{"compound": "junction between InGaAs (In fraction 0.0625) and AlGaSb (Al fraction 0.125), strained to InAs0.5625P0.4375 (110)", "method": "ML-HSE06 + spin-orbit coupling", "remark": "this method failed a lab check", "valence band discontinuity ΔEv (positive if higher in In0.0625Ga0.9375As) [eV]": -0.5}
{"compound": "junction between AlAsSb (Sb fraction 0.625) and InAlAs (In fraction 0.4375), strained to InP (001)", "method": "ML-HSE06 + spin-orbit coupling", "remark": "this method failed a lab check", "valence band discontinuity ΔEv (positive if higher in AlAs0.375Sb0.625) [eV]": 0.4}
{"compound": "Si0.125Ge0.8125Sn0.0625/Ge0.90625Sn0.09375 on Zn0.8125Cd0.1875Se(001)", "method": "ML-HSE06 + spin-orbit coupling", "remark": "this method failed a lab check", "valence band discontinuity ΔEv (positive if higher in Si0.125Ge0.8125Sn0.0625) [eV]": -0.2}
{"compound": "junction between GaAsSb (Sb fraction 0.375) and InAlAs (In fraction 0.0625), strained to AlAs0.5625Sb0.4375 (001)", "method": "ML-HSE06 + spin-orbit coupling", "remark": "this method failed a lab check", "valence band discontinuity ΔEv (positive if higher in GaAs0.625Sb0.375) [eV]": 0.8}
{"compound": "junction between AlAsSb (Sb fraction 0.375) and In0.0625Al0.1875Ga0.75As, strained to GaSb (001)", "method": "ML-HSE06 + spin-orbit coupling", "remark": "this method failed a lab check", "valence band discontinuity ΔEv (positive if higher in AlAs0.625Sb0.375) [eV]": -0.2}
{"compound": "junction between GaAsSb (Sb fraction 0.3125) and GaSb, strained to Sn (110)", "method": "ML-HSE06 + spin-orbit coupling", "remark": "this method failed a lab check", "valence band discontinuity ΔEv (positive if higher in GaAs0.6875Sb0.3125) [eV]": -0.2}
{"compound": "junction between AlAsP (P fraction 0.125) and Ge, strained to AlAs0.8125P0.1875 (001)", "method": "ML-HSE06 + spin-orbit coupling", "remark": "this method failed a lab check", "valence band discontinuity ΔEv (positive if higher in AlAs0.875P0.125) [eV]": -1.3}
{"compound": "junction between CdS and In0.3125Al0.6875As0.8125P0.1875, strained to GaAs (001)", "method": "ML-HSE06 + spin-orbit coupling", "remark": "this method failed a lab check", "valence band discontinuity ΔEv (positive if higher in CdS) [eV]": -1.1}